Pb2SiO6 [C2/m], temperature: 300 by ML-DFT (r2SCAN) -> direction-averaged phonon thermal conductivity of the isotopically pure crystal at 300 K from the Boltzmann transport equation with r2SCAN 7 W/(m K)